ML estimates for materials that may not exist.

Calculations on Al2As4CdSn (I-4) (at 300 K) with ML-r²SCAN+rVV10 yield a median τ of heat-carrying phonons of 103 ps. With ML-r2SCAN, we obtain for Cr3Sn7Zn29Zr2 (P-4) a magnetic moment per atom of 0.001 Bohr magnetons per atom.